ML estimates for real and hypothetical materials

ML-r2SCAN+rVV10 with HSE06 band edges run on thallium fluoroberyllate (001)/indium phosphide (100), lattice match 2 finished: valence-band offset (Tl2BeF4 minus InP) = -2.58 eV